Learned estimates of DFT results

SbSiTe₃ (011̄2) (R3̄); ML-r2SCAN; Ead of H using r²SCAN: 0.59 eV
TiV₂ (011̄4) (P3̄m1); ML-r2SCAN+rVV10; surface energy per unit area: 2.46 J/m^2
melt-quenched amorphous Fe₈₅B₈Ta₃Hf₄; ML-r2SCAN (remark: a learned potential made the glass); ρ: 8.44 g/cm3
Li11Sc3Mo6Pb2O32 (P-3m1); ML-HSE06; high-frequency dielectric constant ε∞: 3.55
amorphous Al92La8 oxynitride with 13% N; ML-r2SCAN (remark: a learned potential made the glass); energy of formation per atom: -2.89 eV per atom
BeB4S7 (C2), (20-3) surface; ML-r2SCAN; E_vac − E_VBM: 6.07 eV
V₄S (P4̄2₁c); ML-r2SCAN; average linear thermal expansivity at T = 300 K: 8.5 10⁻⁶/K
cubic NdSe (100)/orthorhombic BaI₂ (100); ML-r2SCAN+rVV10 with HSE06 band edges (remark: this method failed a lab check; 4f levels left out); n-type SBH: 0.34 eV
Ti8As (R-3), (3-2-12) surface; ML-r2SCAN; workfunction: 3.78 eV
Rb₉La₆Te₈Au₃S₄ (P2₁/m); ML-r2SCAN+rVV10; shear modulus G: 15.2 GPa
BaCaPtO3 (C2/m), (101) surface; ML-r2SCAN; surface energy per unit area: 0.84 J/m^2
La₂Eu₂BiCO₉ (Pna2₁); ML-r2SCAN; static dielectric constant: 21.3
BaSrHfGeO6 (F-43m), neutral O vacancy, O-rich; ML-HSE06; formation energy: 5.49 eV
Mg₂(CH₂O₂N)(YO₃) (C2), (101̄) facet; ML-r2SCAN+rVV10; E_vac − E_VBM: 5.94 eV
AlGe₂BiSb₂As₆ (P222₁); ML-r2SCAN+rVV10; shear modulus G: 27.2 GPa
ferroelectric orthorhombic HfO₂ (110)/tetragonal Cu₂S (101); ML-r2SCAN+rVV10 (remark: this method failed a lab check); interfacial work of separation: 1.18 J/m^2